Surrogate-model predictions

Within surrogate r²SCAN+rVV10, a Na (111)/PbS (100) stack (remark: this method failed a lab check: work of separation) is found to have a work of separation of 0.54 J/m².
Within surrogate r²SCAN+rVV10, a PtSb (10-10)/ZrSi2 (021) stack is found to have a work of separation of 1.78 J/m².
Within surrogate r²SCAN+rVV10, a Na3Sb (0001)/GeS (100) stack is found to have a work of separation of 0.5 J/m².
Within surrogate r²SCAN+rVV10, an IrGe4 (10-10)/AgTcO4 (101) stack (remark: this method failed a lab check: work of separation) is found to have a work of separation of 0.95 J/m².
Within surrogate r²SCAN+rVV10, an AuSn (0001)/Cu (100) stack is found to have a work of separation of 2.56 J/m².
Within surrogate r²SCAN+rVV10, Fd-3m CoCr2O4(110) on Fm-3m Rb2Se(110) is found to have a work of separation of 1.23 J/m².
Within surrogate r²SCAN+rVV10, a MnPt (001)/ZrCl2 (0001) stack (remark: this method failed a lab check: work of separation) is found to have a work of separation of 0.42 J/m².
a Zn (0001)/ZrB2 (0001) stack was studied in surrogate r²SCAN+rVV10, where its work of separation equals 3.19 J/m².